## FeSO3 (R-3)
ML-r2SCAN+U and HSE06 results
ε∞: 3.25

## Zn3Co4As6Se16O8 (P2/m, No. 10)
ML-HSE results
ε∞: 6.32

## Li4Ba3SrTi4Ta4O24 (Cm)
ML-r²SCAN results
ε∞ (r2SCAN): 5.02

## SbO(AsO4) (C2, No. 5)
ML-r²SCAN results
ε∞: 3.37